Approximate values: calculated results with some random noise added.

For the migration barrier (in all three dimensions) of N_i migration in fluorite-type CaF2 (Fm-3m, no. 225, -1 charge state, unpaired electrons: 2), approximate hybrid DFT (HSE06) yields about 0.8 eV.
Approximate hybrid DFT (HSE06) | an oxygen divacancy in MgO | binding energy (positive if they attract) (Fermi level at the valence band's top) | about -1.4 eV
Applied to Co_i migration in corundum Al2O3 (R-3c, no. 167, +3 charge state) (remark: At the highest saddle the closed shell isn't the lowest electronic state; If the spin changes on the way, to 4 unpaired electrons, the barrier in r2SCAN in the smaller cell could be as low as 4.15 eV; If the spin changes on the way, to 2 unpaired electrons, the barrier in r2SCAN could be as low as 3.87 eV; If the spin changes on the way, to 2 unpaired electrons, the barrier in HSE06 could be as low as 3.60 eV), approximate DFT (r2SCAN) gives the upper bound on the migration barrier (in all three dimensions) as about 5.16 eV.
Checked the approximate DFT (r2SCAN) metastable transition level above valence band (+4/+3) for a boron atom occupying an aluminum lattice site paired with a carbon atom occupying a nitrogen lattice site in AlN (remark: B_Al–C_N(+3) has rearranged away from the named sites) and got -0.11 eV.
Density functional theory with approximate DFT (r2SCAN) puts the binding energy (positive if they attract) (C_O(0) + Y_Hf(-1) → C_O–Y_Hf(-1)) for a carbon atom occupying an oxygen lattice site paired with an yttrium atom occupying a hafnium lattice site in HfZrO4 (Pc, no. 7, ordered alloy) at 0.2 eV.
Within the approximate DFT (r2SCAN) approximation, the lowest energy found relative to the nearest pair (charge +2, 5.45 Å apart) for an oxygen atom occupying a phosphorus lattice site paired with a tellurium atom occupying a phosphorus lattice site in GaP takes the value about 0.14 eV.
Going by approximate r²SCAN+rVV10 with HSE06 band edges, the valence offset (film less substrate) for a SrTe (100)/LuVO4 (110) heterostructure should be about 4.00 eV.
Density functional theory with approximate DFT (r2SCAN) puts the free energy of segregation to grain boundaries for Sr in Ni at 700 K at about -2.4 eV.
